Estimates, from a fitted model

Columns: ML-estimated lattice constant a [ångströms]; ML-estimated Debye θ [K]; ML-estimated thermal conductivity [W m⁻¹ K⁻¹]; ML-estimated highest zone-center phonon frequency [cm⁻¹]; ML-estimated Young's modulus [gigapascals]
Tm6BaSi3B6O24F2 (space group P3) 10.13, 525, 2.51, 1369, 183
Au31Ni9 (space group P4/m) 4.787, 196, 90, 183, 109
F4SnZn (space group I4_1/a) 5.901, 255, 1.12, 509, 47.2
Hf4Sb3 (space group I-43d) 8.95, 245, 5.2, 224, 148
AgAs0.48Sm0.52S2 (space group Fm-3m) 7.37, 218, 0.468, 352, 54
CeCsSTe (space group R-3m) 4.534, 170, 0.93, 239, 42.6
CeGeOP (space group P4/nmm) 4.267, 308, 2.75, 489, 104
DyNiRuSn (space group Fm-3m) 6.88, 295, 18.2, 218, 148
Lu0.8Nd0.2 (space group P63/mmc) 4.051, 174, 10.8, 134, 63
CuGa1.78Ti0.22Se4 (space group Fd-3m) 7.67, 225, 1.70, 306, 55
Ga0.4Sc1.6CdS4 (space group Fd-3m) 10.94, 305, 2.64, 380, 74
Zn0.2Fe2.8O4 (space group Fd-3m) 8.49, 539, 7.2, 662, 168
CuSi2Zr (space group P4/nmm) 3.672, 512, 26.6, 378, 219
PRu3 (space group I-4) 8.50, 335, 7.4, 427, 239
TbRh2IO4 (space group P4/mmm) 4.183, 288, 3.30, 645, 104
Mg3Zr (space group Pm-3m) 4.213, 385, 47.4, 265, 80